ML estimates for materials that may not exist.

Calculations on Rh replacing Se in ordered Rb0.5Li1.5Se (C2/m) with ML-hybrid DFT (HSE06) (remark: further charges may be stable) yield an E(−1/0) - E_VBM of 2.13 eV.